Estimates for ideal, clean interfaces

{"compound": "Ti(101̄0)/KHgF₃(100) interface", "method": "ML-predicted r²SCAN+rVV10", "remark": "this method failed a lab check: work of separation", "work of separation per unit area [J m⁻²]": 5.1}
{"compound": "Pm-3m PaIr3(100) on Fm-3m LiCl(100)", "method": "ML-predicted r²SCAN+rVV10", "remark": "this method failed a lab check: work of separation", "work of separation per unit area [J m⁻²]": 0.7}
{"compound": "R-3 YI3(0001) on F-43m ZnS(100)", "method": "ML-predicted r²SCAN+rVV10", "work of separation per unit area [J m⁻²]": 0.3}
{"compound": "Pnma BaI2(001) on Pnma BaSi2O5(100)", "method": "ML-predicted r²SCAN+rVV10", "work of separation per unit area [J m⁻²]": 0.4}